{"formula": "VMg", "sg": "No. 20", "xc": "ML-DFT (r2SCAN)", "magnitude of the spin polarization at the Fermi level [%]": 0.7}